| Crystal | Space group | Functional | Formation energy [eV/atom] |
|---|---|---|---|
| tetragonal MgLuO4 | No. 109 | ML-PBE0 | -2.22 |